Estimates for ideal, clean interfaces

| Crystal | Method | Remark | Work of separation [J/m²] |
|---|---|---|---|
| BiInO₃(110) [Pna2₁] with a GeTe(100) [Fm-3m] overlayer | ML-estimated r2SCAN+rVV10 | - | 0.62 |
| Li₂S(110) [Fm-3m] with a KBr(110) [Fm-3m] overlayer | ML-estimated r2SCAN+rVV10 | - | 0.3 |
| Im-3m Cr(110) on R-3c NdAlO3(10-14) | ML-estimated r2SCAN+rVV10 | this method failed a lab check: work of separation | 2.15 |
| NdB₆(111) [Pm-3m] with a VNi₃(112) [I4/mmm] overlayer | ML-estimated r2SCAN+rVV10 | - | 3.24 |
| Pm-3m ZrRh3(110) on I4/mmm Bi2O2Se(103) | ML-estimated r2SCAN+rVV10 | this method failed a lab check: work of separation | 2.15 |
| SiO₂(100) [I-42d] with a MoO₂(100) [P4₂/mnm] overlayer | ML-estimated r2SCAN+rVV10 | this method failed a lab check: work of separation | 2.63 |
| LiZnN(110) [F-43m] with a RhSi(110) [P2₁3] overlayer | ML-estimated r2SCAN+rVV10 | this method failed a lab check: work of separation | 2.65 |
| CaMg₂Sb₂(0001) [P-3m1] with a Mo₅Si₃(101) [I4/mcm] overlayer | ML-estimated r2SCAN+rVV10 | this method failed a lab check: work of separation | 1.7 |
| Hf(0001) [P6₃/mmc] with a MgB₂(10-11) [P6/mmm] overlayer | ML-estimated r2SCAN+rVV10 | - | 3.85 |
| Pm-3m LaMg(110) on I4/mmm NbGa3(001) | ML-estimated r2SCAN+rVV10 | - | 2.39 |
| MgAl₂Se₄(0001) [R-3m] with an YMg(110) [Pm-3m] overlayer | ML-estimated r2SCAN+rVV10 | this method failed a lab check: work of separation | 0.68 |
| Pa-3 CuS2(110) on Pnma NdScO3(100) | ML-estimated r2SCAN+rVV10 | this method failed a lab check: work of separation | 1.27 |